Machine-learning estimates for real and hypothetical materials (not simulated directly):

Task: estimate the ML-r2SCAN and r2SCAN+rVV10 result for CdInAlTe2Se2 (P1).
Answer: static dielectric constant ε0 10

Q: What does ML-r2SCAN give for Y2O2(SO4) (I41/acd)?
A: The static dielectric constant ε0 is 12.

Q: What does ML-r2SCAN+rVV10 give for BiSiSe3 (R-3)?
A: The static dielectric constant ε0 is 21.

Q: What does ML-r2SCAN0 give for PbTaBr7 (Cmce)?
A: The static dielectric constant ε0 is 12.

Q: What does ML-r2SCAN give for SrSnTiO5 (P-1)?
A: The static dielectric constant ε0 is 22.

Task: estimate the ML-r2SCAN result for Sr2BiScO6 (P21/c).
Answer: static dielectric constant ε0 20

Q: What does ML-r2SCAN and r2SCAN+rVV10 give for Al4(YO3)2·3H2O (C2/c)?
A: The static dielectric constant ε0 is 10.

Task: estimate the ML-r2SCAN+U+rVV10 and HSE06 result for FeAs2F12 (P3121).
Answer: static dielectric constant ε0 4.3

Task: estimate the ML-r2SCAN+U and HSE06 result for NiVO4 (C2/c).
Answer: static dielectric constant ε0 13

Q: What does ML-r2SCAN, with HSE06's ε∞ give for Zn3CaS4 (I-42m)?
A: The static dielectric constant ε0 is 9.

Q: What does ML-r2SCAN give for Mg2Si2As3N (C2)?
A: The static dielectric constant ε0 is 11.

Task: estimate the ML-HSE06 result for KGeFeO3 (P63).
Answer: static dielectric constant ε0 8

Q: What does ML-r2SCAN and HSE06 give for CsNp(SO4)2 (P21/c)?
A: The static dielectric constant ε0 is 8.

Task: estimate the ML-r2SCAN result for FrCsVOF5 (P1).
Answer: static dielectric constant ε0 6.5

Task: estimate the ML-r2SCAN and HSE06 result for BaMg2Sn4S2O5 (P-1).
Answer: static dielectric constant ε0 15

Q: What does ML-r2SCAN and r2SCAN+rVV10 give for FeB2S4O16 (P-1)?
A: The static dielectric constant ε0 is 5.2.

Q: What does ML-r2SCAN give for Rh2WO6 (P321)?
A: The static dielectric constant ε0 is 25.

Task: estimate the ML-r2SCAN result for Ra3Ba13O16 (Im-3m).
Answer: static dielectric constant ε0 64

Q: What does ML-r2SCAN+U, with HSE06's ε∞ give for MnVO2 (R-3m)?
A: The static dielectric constant ε0 is 14.

Q: What does ML-r2SCAN and r2SCAN+rVV10 give for Ruddlesden-Popper Ba4Zr3S10 (I4/mmm)?
A: The static dielectric constant ε0 is 61.

Q: What does ML-r2SCAN0 give for YNbO4 (C2/c)?
A: The static dielectric constant ε0 is 18.

Q: What does ML-r2SCAN and r2SCAN+rVV10 give for MgScMnSb3S8 (I-4)?
A: The static dielectric constant ε0 is 30.

Task: estimate the ML-r2SCAN result for VB3Sb2O10 (Fmmm).
Answer: static dielectric constant ε0 16

Task: estimate the ML-r2SCAN result for AgTaO3 (R3c).
Answer: static dielectric constant ε0 73